Estimated by a model fitted to DFT

Calculations on WP<sub>2</sub>(021) covered by YH<sub>2</sub>(110) with ML-predicted r2SCAN+rVV10 yield a W<sub>sep</sub> of 2.14 J/m^2.

With ML-predicted r2SCAN+rVV10, we obtain for LaNi<sub>2</sub>(111) covered by TmIn<sub>3</sub>(110) a W<sub>sep</sub> of 2.45 J/m^2.

Calculations on P4/nmm LaSF(001) on P63/mmc YSF(0001) with ML-predicted r2SCAN+rVV10 yield a W<sub>sep</sub> of 0.83 J/m^2.

Calculations on MgSiN<sub>2</sub>(100) covered by CaZn<sub>2</sub>As<sub>2</sub>(10-11) with ML-predicted r2SCAN+rVV10 yield a W<sub>sep</sub> of 1.08 J/m^2.

Calculations on Ti<sub>8</sub>C<sub>5</sub>(01-15) covered by ZrC(100) with ML-predicted r2SCAN+rVV10 yield a W<sub>sep</sub> of 1.93 J/m^2.

Calculations on Fe<sub>3</sub>O<sub>4</sub>(100) covered by LaSe(100) with ML-predicted r2SCAN+rVV10 yield a W<sub>sep</sub> of 2.01 J/m^2.

With ML-predicted r2SCAN+rVV10, we obtain for Mo<sub>2</sub>GaC(0001) covered by YGe(111) a W<sub>sep</sub> of 3.64 J/m^2.

Calculations on Au(111) on NbN(110) with ML-predicted r2SCAN+rVV10 (remark: this method has passed no lab check, and failed one on pairs that react) yield a W<sub>sep</sub> of 2.66 J/m^2.